Machine-learning estimates for real and hypothetical materials (not first-principles results):

When glassy Al17.7Y12.7Si8.1O61.6 is calculated with ML-DFT (r2SCAN) (remark: a learned potential made the glass), the estimated band gap (tail states included) is 4.44 eV.

When glassy Si–Al–O–N (33.8 at.% Si, 1.8 at.% Al, 52.8 at.% O and 11.6 at.% N) is calculated with ML-DFT (r2SCAN) (remark: a learned potential made the glass), the estimated band gap (tail states included) is 4.09 eV.

When glassy GaGeSbSe (atomic ratio Ga:Ge:Sb:Se = 5:9:21:65) is calculated with ML-r2SCAN+D3 (remark: a learned potential made the glass), the estimated E_g excluding tail states is 1.57 eV.

When glassy SbTe (atomic ratio Sb:Te = 22:78) is calculated with ML-r2SCAN+D3 (remark: a learned potential made the glass), the estimated E_g excluding tail states is 0.85 eV.

When glassy Si23.8Sc10Sr1.8O64.4 is calculated with ML-hybrid DFT (HSE06) (remark: a learned potential made the glass), the estimated band gap (tail states included) is 5.65 eV.

We ran ML-hybrid DFT (HSE06) on glassy TaGeSe (atomic ratio Ta:Ge:Se = 18:26:56) (remark: a learned potential made the glass) and found that its estimated E_g excluding tail states is 2.08 eV.

We ran ML-DFT (r2SCAN) on amorphous La54Ti27Ta19 oxide (remark: a learned potential made the glass) and found that its estimated band gap (tail states included) is 3.66 eV.

We ran ML-hybrid DFT (HSE06) on glassy Si17.7Ta13.4O68.9 (remark: a learned potential made the glass) and found that its estimated band gap (tail states included) is 5.15 eV.